glassy In67Se22W11 was studied in ML-r2SCAN+rVV10 (remark: a learned potential made the glass), where its density equals 7.13 g/cm³.
Within ML-DFT-r2SCAN, melt-quenched amorphous Ni59Mg23Al18 (remark: a learned potential made the glass) is found to have a density of 5.79 g/cm³.
Within ML-r2SCAN+rVV10, amorphous Sb17Hf34Ge10Se39 (remark: a learned potential made the glass) is found to have a density of 8.47 g/cm³.
Within ML-r2SCAN+rVV10, amorphous Al53W29Sn18 oxide (remark: a learned potential made the glass) is found to have a density of 5.09 g/cm³.
Within ML-r2SCAN+rVV10, amorphous Mg96Si4 oxynitride with 6% N (remark: a learned potential made the glass) is found to have a density of 2.89 g/cm³.
melt-quenched amorphous Co84B13Hf3 was studied in ML-DFT-r2SCAN (remark: a learned potential made the glass), where its density equals 8.96 g/cm³.
amorphous Ga58N42 was studied in ML-DFT-r2SCAN (remark: a learned potential made the glass), where its density equals 5.50 g/cm³.
glassy Mg50B42Al8 was studied in ML-DFT-r2SCAN (remark: a learned potential made the glass), where its density equals 2.30 g/cm³.
amorphous As20Sb5Ge4Se71 was studied in ML-r2SCAN+rVV10 (remark: a learned potential made the glass), where its density equals 4.44 g/cm³.
Within ML-r2SCAN+rVV10, amorphous Si56Al29Fe15 oxynitride with 45% N (remark: a learned potential made the glass) is found to have a density of 3.17 g/cm³.
glassy Mg36As32Se32 was studied in ML-r2SCAN+rVV10 (remark: a learned potential made the glass), where its density equals 3.90 g/cm³.
Within ML-r2SCAN+rVV10, glassy SiO2-GeO2-Nb2O5 (31.4 mol% GeO2 and 8.1 mol% Nb2O5, balance SiO2) (remark: a learned potential made the glass) is found to have a density of 2.90 g/cm³.
Within ML-r2SCAN+rVV10, glassy Te47Nb35S18 (remark: a learned potential made the glass) is found to have a density of 5.56 g/cm³.
Within ML-DFT-r2SCAN, melt-quenched amorphous La43Ta32Zr13Al12 (remark: a learned potential made the glass) is found to have a density of 8.31 g/cm³.
Within ML-DFT-r2SCAN, melt-quenched amorphous W55B40Hf5 (remark: a learned potential made the glass) is found to have a density of 15.51 g/cm³.
Within ML-r2SCAN+rVV10, glassy Te85As10Sc5 (remark: a learned potential made the glass) is found to have a density of 5.56 g/cm³.